Task: estimate the ML-r2SCAN+rVV10 result for ScInTe8 (space group R-3m) (remark: without LO-TO splitting).
Answer: highest-frequency Γ mode without LO–TO splitting 214 1/cm

Q: What does ML-PBEsol+U give for Zn2Sc2O5 (space group Pnnm) (remark: without LO-TO splitting)?
A: The highest-frequency Γ mode without LO–TO splitting is 678 1/cm.